# Predictions of a model fitted to DFT for known or invented materials (not calculations)

With ML-r²SCAN, we obtain for BaYAgS3 in C2/m a mean electron mass of 0.45 electron masses. Calculations on Sb<sub>2</sub>Mg(SeO<sub>4</sub>)<sub>2</sub>·6H<sub>2</sub>O in P2<sub>1</sub>/c, No. 14 with ML-r²SCAN yield a mean electron mass of 1.99 electron masses. Calculations on NaCd3PI2Br8 in Pm with ML-r²SCAN+rVV10 yield a mean electron mass of 0.96 electron masses. With ML-r²SCAN+rVV10, we obtain for AgPtPS4 in Pnma a mean electron mass of 0.71 electron masses. With ML-r²SCAN+rVV10, we obtain for C<sub>6</sub>H<sub>4</sub>IClO in P2<sub>1</sub>/c, No. 14 a mean electron mass of 4.4 electron masses. Calculations on AlF<sub>3</sub> in R-3c, No. 167 with ML-r²SCAN, without spin-orbit coupling, over all directions yield a mean electron mass of 0.58 electron masses. With ML-r²SCAN, without spin-orbit coupling, over all directions, we obtain for Ba<sub>2</sub>HfCuRhO<sub>6</sub> in P-1, No. 2 a mean electron mass of 1.53 electron masses. With ML-r²SCAN+rVV10, we obtain for CH2O2F2·HF in P21 a mean electron mass of 1.14 electron masses. With ML-r²SCAN+U, we obtain for Na<sub>4</sub>Cu<sub>6</sub>O<sub>5</sub> in P31c, No. 159 a mean electron mass of 0.89 electron masses. Calculations on NaFe<sub>6</sub>O<sub>10</sub> in C2/c, No. 15 with ML-r²SCAN+U yield a mean electron mass of 2.30 electron masses. With ML-r²SCAN, we obtain for BaPdF<sub>6</sub> in R-3, No. 148 a mean electron mass of 5.3 electron masses. With ML-r²SCAN, we obtain for BTe in P2/m, No. 10 a mean electron mass of 0.36 electron masses.